# Learned estimates of DFT results for known or invented materials

SrYAgSe3 (Cmcm, orthorhombic), Y-on-Sr antisite (Y_Sr) by ML-r2SCAN+rVV10 with HSE06 band edges (remark: further charges may be stable) -> (+/0) CTL above the VBM 2.04 eV